ML-r2SCAN+D3 gives amorphous Ge44As6Se50 (remark: a learned potential made the glass) a predicted E_gap (excl. tail states) of 1.50 eV.
ML-r2SCAN with HSE06's shift gives non-crystalline Ta₀.₆₆Bi₀.₂₂Ti₀.₁₂O₂.₂₂ (remark: a learned potential made the glass; this method failed a lab check) a predicted band gap energy by the Tauc method of 4.24 eV.
ML-r²SCAN gives InTeO₃F (Pnna) a high-frequency dielectric constant ε_∞ of 3.62.
ML-r2SCAN+U gives Li₆CoTe₆Pb₃F₅ (C222) a K_0 of 33.9 GPa.
ML-HSE06+SOC predicts that the ZnS₁₋ₓSeₓ (x = 0.9375)/AlAs₁₋ₓPₓ (x = 0.5) interface, pseudomorphic on AlP(001) (remark: this method failed a lab check) has an electron barrier from ZnS₀.₀₆₂₅Se₀.₉₃₇₅ into AlAs₀.₅P₀.₅ of -0.27 eV.
ML-HSE06 gives MoPdF₆ (R-3) a high-frequency dielectric constant ε_∞ of 3.03.
ML-r2SCAN+rVV10 with HSE06 band edges gives Ni₃S₂(10-11) on top of ScAlN₂(110) [wurtzite (10-10)] (remark: this method failed a lab check) a φ_Bn of 2.39 eV.
ML-r²SCAN predicts that the (01-12) CeSiO surface (R-3m) has a surface energy σ of 0.96 J/m^2.